# Machine-learning estimates for real and hypothetical materials

## RbSb(AsO4)2 (P-3m1)
ML-r²SCAN results
effective mass of a hole (m*h): 4 mₑ

## YAl (R-3m), neutral Y vacancy, Y-rich
ML-r²SCAN results
formation enthalpy: 2.2 eV

## amorphous Al2O3–RuBe interface
ML-r²SCAN results
remark: a learned potential made the glass; this method failed a lab check
effective work function: 4.3 eV

## CaRuAl4As2 (R-3m)
ML-r²SCAN results
estimated band gap: 0.0 eV

## δ-Ni2Si(001) deposited on trigonal SnS2(0001)
ML-r²SCAN+rVV10 with HSE06 band edges results
remark: this method failed a lab check
electron Schottky barrier: 0.6 eV

## Au3NbTe4 (Fmm2)
ML-r²SCAN+rVV10 results
average electron effective mass: 0.9 mₑ

## Rb4PdAs2S8 (P-1)
ML-HSE results
estimated band gap: 2.8 eV

## La2Rh3Al5 (Ibam), (010) surface
ML-r²SCAN results
E_surf: 1.3 J/m²

## CaInBi4 (Cmcm)
ML-r²SCAN+rVV10 results
incompressibility: 42 GPa

## Sr2HgSbO6 (C2/m), (31-3) surface plane, from the bulk band edges
ML-r²SCAN+rVV10 results
ionization potential (IP): 6.1 eV

## Ca2Rh4W3Ir (P-4m2)
ML-r²SCAN results
plasma frequency: 3.3 eV

## Li5Cd2GaGe2O10 (P-1)
ML-r²SCAN results
high-frequency dielectric constant ε∞: 3.3

## Zn2In4Ta3Te12 (C2/m)
ML-r²SCAN+rVV10 results
heat of formation: -0.4 eV atom⁻¹

## interface between Zr3Si2 and AlN(0001)
ML-r²SCAN with HSE06 band edges results
remark: this method failed a lab check
electron Schottky barrier: 2.2 eV

## P-6m2 MoP(10-10) on P-1 Te3SeO8(001)
ML-r²SCAN+rVV10 with HSE06 band edges results
remark: this method failed a lab check
electron Schottky barrier: 1.6 eV

## interface between YAg and Ge(110)
ML-r²SCAN results
interfacial energy: -1.2 J/m²

## CuGeAsS (Pmn21), neutral S vacancy, S-rich
ML-r²SCAN+rVV10 results
formation enthalpy: 2.1 eV

## NaMg3Ga8 (P3m1)
ML-r²SCAN results
incompressibility: 56 GPa

## amorphous SiO2/HfO2 with an oxide layer of 50% Li and 50% Mo
ML-r²SCAN results
remark: a learned potential made the glass; this method failed a lab check; the HfO2 is largely crystalline
threshold voltage shift: -0.76 V

## interface between CoSb and InAs(100)
ML-r²SCAN results
interfacial energy: 0.9 J/m²

## a-Pb0.88La0.09Ge0.03O1.075
ML-r²SCAN results
remark: a learned potential made the glass
ΔEf: -1.4 eV atom⁻¹

## CuZn(110)–Al-terminated Ta2AlC(0001) interface
ML-r²SCAN+rVV10 results
remark: this method failed a lab check
W_sep: 3.1 J/m²

## Y4N3 (I4/mmm), neutral N vacancy, N-rich
ML-r²SCAN results
formation enthalpy: 4.3 eV

## Sr2Cr4Ir3PdRu (P63/mmc)
ML-r²SCAN results
incompressibility: 121 GPa